Surrogate-model predictions

According to ML-r²SCAN+rVV10, cubic LiBr (100) on top of monoclinic LaTaO₄ (100) has a separation work of 0.83 J m⁻². According to ML-r²SCAN+rVV10, F-43m GaAs(100) on Amm2 KNbO3(100) has a separation work of 0.73 J m⁻². At the ML-r²SCAN+rVV10 level, WC-type ZrTe (101̄0) on top of cubic ScSb (100) shows a separation work of 0.34 J m⁻². According to ML-r²SCAN+rVV10, hexagonal Zn (0001) on top of cubic BaO (100) (remark: this method failed a lab check: work of separation) has a separation work of 0.77 J m⁻².